SrBeCoPdAu4 (space group I4/mmm) / ML-DFT-r2SCAN / intraband plasma frequency: 3.65 eV
RuCo3Ba2As4 (space group P-4m2, tetragonal) / ML-DFT-r2SCAN / intraband plasma frequency: 2.64 eV
Ca2RhGa7 (space group P-4m2) / ML-DFT-r2SCAN / intraband plasma frequency: 4.78 eV
Zr4NbC5 (space group I4/mmm) / ML-DFT-r2SCAN / intraband plasma frequency: 4.28 eV
Bi4Pd4Hf3 (space group Pm, monoclinic) / ML-DFT-r2SCAN / intraband plasma frequency: 1.47 eV
Sn2RhCa (space group Cmcm, orthorhombic) / ML-DFT-r2SCAN / intraband plasma frequency: 4.25 eV
In4Se3S2 (space group C2/m) / ML-r2SCAN+rVV10 / intraband plasma frequency: 3.66 eV
Ca2Pt3Si (space group R-3m) / ML-DFT-r2SCAN / intraband plasma frequency: 5.01 eV